Crystal & Space group & System & Functional & Remark & Result \\
\hline
monolayer h-BN/Co (0001) & - & - & ML-r²SCAN+rVV10 & - & unrelaxed work of separation 0.86 J/m² \\
Zn14H4S12 & P4mm & - & ML-r²SCAN+rVV10 & - & mean electron effective mass 0.30 electron masses \\
amorphous B-Fe-Co (33 at.% Fe and 17 at.% Co, balance B) & - & - & ML-r2SCAN & a learned potential made the glass & density 6.82 g/cm³ \\
Tc & P63/mmc & Tc migration by the vacancy mechanism, path: the easiest & ML-r²SCAN on a learned potential's paths & - & migration barrier 1.11 eV \\
P43212 Y2Ge2O7(100) on Cmce KO(111) & - & - & ML-r²SCAN+rVV10 & this method failed a lab check & work of separation 0.85 J/m² \\
NbRh3 on GaP(110) & - & - & ML-r2SCAN & - & interface energy 0.34 J/m² \\
amorphous SiO2/HfO2 with an oxide layer of 50% B and 50% V & - & - & ML-r2SCAN & a learned potential made the glass; this method failed a lab check; the HfO2 is largely crystalline & threshold shift -0.195 V \\
amorphous Se-Te-Ge (32 at.% Te and 24 at.% Ge, balance Se) & - & - & ML-r²SCAN with HSE06's shift & a learned potential made the glass; this method failed a lab check & predicted Tauc gap 1.08 eV \\
Sr3Ca6Sn2Te4S7 & P-1 & - & ML-r²SCAN and r²SCAN+rVV10 & - & electronic permittivity 6.52 \\
C4H6ClN3O4 & P21/c & - & ML-r2SCAN & - & bulk modulus 15.1 GPa \\
tetragonal DyRhAl₅ & #123 & - & ML-r2SCAN & - & resistivity at 300 K 11.6 μΩ cm \\
Mg3AgRhAu3 & P4/mmm & - & ML-r2SCAN & - & shear modulus 38.4 GPa \\
cubic aluminum phosphide & #216 & (110) surface plane, from the bulk band edges & ML-r²SCAN+rVV10 & - & ionization potential 5.94 eV \\
orthorhombic K₂RbAgMo₂F₁₂ & #62 & - & ML-r²SCAN+U & - & hole mass 20.5 m_e \\
triclinic MnNiBr₂Cl₂O₁₂ & #1 & - & ML-r²SCAN+U & without LO-TO splitting & highest zone-center phonon frequency 1114 cm⁻¹ \\
Al2CuPt2S8 & R3m & - & ML-r2SCAN & - & shear modulus 28.8 GPa \\